# Output of a DFT surrogate for possibly hypothetical materials

At the ML-r²SCAN+rVV10 level, P-6m2 WC(11-20) on Cmce Ba2PdF6(100) (remark: this method failed a lab check) shows a work of separation of 1.72 J m⁻².
At the ML-r²SCAN+U level, Ga2Be3Si6O18 (space group P6/mcc) shows a bulk modulus of 173 GPa.
At the ML-RPBE level, the (230) surface of Sr5Nb2O10 (space group Pc) shows a DFT-RPBE adsorption energy E_ads of S of -0.42 eV.
According to ML-r²SCAN+rVV10, amorphous hafnium silicon zirconium oxynitride (Hf0.84Si0.09Zr0.07O0.528N0.981) (remark: a learned potential made the glass) has an elastic modulus (E) of 167 GPa.
According to ML-r2SCAN meta-GGA, a-Al2O3 with a Bi3Lu overlayer, interfacial oxygen 4.5 nm⁻² (remark: a learned potential made the glass; this method failed a lab check) has an effective work function of 4.42 eV.
At the ML-r2SCAN meta-GGA level, Sc(OH)S (space group P21/m) shows a CBM effective mass of 1.49 m_e.
According to ML-r²SCAN+rVV10, NdSb2 (space group Cmce) has an ωp of 3.82 eV.
At the ML-r2SCAN meta-GGA level, Sr4MgSi2PbO10 (space group P213) shows an electronic part of the relative permittivity (εel) of 3.39.
According to ML-DD-RSH-CAM, the point defect Mg_Sr in SrSiO3 (space group C2/c) (remark: further charges may be stable) has a trap level Et − Ev (0/−1) of 7.54 eV.
According to ML-r²SCAN with hybrid band edges, the a-Nb0.7Ho0.3O2.2/4H-SiC heterojunction (remark: a learned potential made the glass; this method failed a lab check; 4f levels left out) has a CBO (Nb0.7Ho0.3O2.2 relative to 4H-SiC) of -0.25 eV.
According to ML-r²SCAN+rVV10, Ga2Te2Se (space group P63cm) has an effective hole mass of 0.72 m_e.
At the ML-r2SCAN meta-GGA level, NbLi3O4 (space group C2/c) shows a mean linear CTE at 300 K of 20.2 ×10⁻⁶ K⁻¹.
At the ML-r²SCAN+rVV10 level, the Ni(100)/1L-BiOCl junction shows an unrelaxed work of separation W_sep of 0.72 J m⁻².
According to ML-r²SCAN+rVV10, the Ca(001)/Si2N2O(110) interface (remark: this method failed a lab check) has a work of separation of 2.22 J m⁻².
According to ML-r2SCAN meta-GGA, Co2In2Ga (space group Immm) has an ωp of 3.94 eV.
At the ML-r²SCAN+D4 level, TeMoO6 (space group Pmn21) shows a predicted energy band gap of 2.11 eV.
At the ML-HSE06 hybrid DFT level, Sn on Hg's site in Hg2SnTeP4 (space group I-4) (remark: further charges may be stable) shows a trap level Et − Ev (+1/0) of 0.45 eV.
At the ML-BEEF-vdW, on RPBE's structures level, a (103) slab of SnOsZr2 (space group P4/mmm) shows a ΔE_ads of H* (DFT, BEEF-vdW) of -0.81 eV.
According to ML-r²SCAN+rVV10, the TaSe2/1L-TiS3 junction has an unrelaxed work of separation W_sep of 0.29 J m⁻².
At the ML-r2SCAN meta-GGA level, La2O2Se (space group I4/mmm) shows an ion-clamped dielectric constant (r²SCAN) of 5.52.
At the ML model of a dielectric-dependent hybrid + spin-orbit coupling level, the β-AlxIn1−xGaO3 (x = 0.5)/β-(AlxGa1−x)2O3 (x = 0.125) heterojunction, coherently strained to (001)-oriented β-Al0.25In0.5Ga1.25O3 (remark: this method failed a lab check) shows a CBO (β-Al0.25Ga1.75O3 relative to β-Al0.5In0.5GaO3) of 0.06 eV.
At the ML-r2SCAN meta-GGA level, a (110) slab of SnCdLi2 (space group Fm-3m) shows an E_surf of 0.54 J m⁻².
At the ML-r²SCAN+rVV10 level, amorphous Ge36Te40S24 (remark: a learned potential made the glass) shows a mass per unit volume of 4.60 g/cm3.
At the ML-r²SCAN+rVV10 level, monolayer MoTe2 on Sc(0001) shows an unrelaxed work of separation W_sep of 1.64 J m⁻².
According to ML-r2SCAN meta-GGA, Au4TlAs3 (space group Imm2) has a modulus of rigidity of 15.8 GPa.
According to ML-r2SCAN meta-GGA, a (10-11) slab of Ti8NaO13 (space group R-3) has an E_surf of 1.06 J m⁻².
At the ML-r2SCAN meta-GGA level, a dilute Sn solute in Rh (space group P63/mmc) shows an enthalpy of solution from the pure element of -0.65 eV.
At the ML-r2SCAN meta-GGA level, Fe8Nb3V (space group R3m) shows a predicted energy band gap of 0.00 eV.
At the ML-r²SCAN+U level, NiMnSbO6 (space group P-31c) shows an ωp of 1.36 eV.
According to ML-r²SCAN+U, V5HfLaO12 (space group Pm) (remark: without LO-TO splitting) has a highest-frequency Γ mode without LO–TO splitting of 751 cm-1.
At the ML-HSE06 hybrid DFT level, Mg on Al's site in Al2SiTe (space group I-42d) (remark: further charges may be stable) shows a trap level Et − Ev (0/−1) of 0.50 eV.
According to ML-r2SCAN meta-GGA, Sr2NiTa3C (space group Fd-3m) has a bulk modulus of 90 GPa.